Estimates for ideal, clean interfaces

{"compound": "cobalt monoboride (110) [Pnma] on AlGaAs2(100) [P-4m2] [zincblende (110)]", "method": "ML-r2SCAN+rVV10", "remark": "this method failed a lab check: work of separation", "work of separation [J/m^2]": 2.84}